Approximate values: calculated results with some random noise added.

Density functional theory with approximate HSE06 + SOC puts the conduction band discontinuity ΔEc (positive if higher in AlAs0.0625Sb0.9375) for the InAsP (18.75% P)/AlAsSb (93.75% Sb) heterojunction grown on GaSb(001) at about 1.61 eV.
For the hole barrier height for P4/nmm HfSiS(001) on P63/mmc CaIn2P2(0001) (remark: this method failed a lab check: a barrier's change between two metals on one substrate), the approximate r2SCAN+rVV10 with HSE06 band edges value is about -0.10 eV.
For the pair binding energy for neutral pair from neutral constituents (isolated defects minus complex) for Mg on Zn's site next to Si on Ga's site in InGaZnO4 (P2/m, an ordered alloy), the approximate HSE value is about -0.64 eV.
Within the approximate HSE approximation, the energy to transfer the dopant from the Si0.25Ge0.75 interior to the interface for Zn in place of Ge or Si at the interface of Ge on Si0.25Ge0.75(001) (1.59×10¹⁴ per cm²) (remark: the alloy is an ordered stand-in) takes the value about -0.10 eV.
When a R3c BiFeO3(11-20)/F-43m SiC(110) heterostructure is treated with approximate r2SCAN+rVV10 with HSE06 band edges, the valence band discontinuity ΔEv (positive if higher in BiFeO3) is about -1.09 eV.
Approximate r²SCAN puts the energy of segregation from the germanium interior to the interface for Sn_Ge or Sn_Si at the Si0.5Ge0.5/Ge(001) heterointerface (0.78×10¹⁴ per cm²) (remark: the alloy is an ordered stand-in) at about -0.1 eV.
With exchange and correlation described by approximate r²SCAN, the highest saddle-point energy for solute jumps for diffusion of the P_Te-V_Te complex in ZnTe (q = +1) is 2.93 eV.
Applied to N_C–Mg_Si in 4H-SiC, approximate r²SCAN gives the E_rel (lowest found at r = 3.61 Å, q = -1, zero at the nearest pair) as about 1.23 eV.
Method: approximate r2SCAN+rVV10 with HSE06 band edges; property: conduction band discontinuity ΔEc (positive if higher in ZrNCl); structure: 1L-ZrNCl/1L-phosphorene; value: about -1.05 eV.
